Output of a DFT surrogate for known or invented materials (not first-principles results).

Within ML-DFT-r2SCAN, BaSc₂P₃ (P3̄m1, #164) is found to have a shear modulus μ of 35 GPa.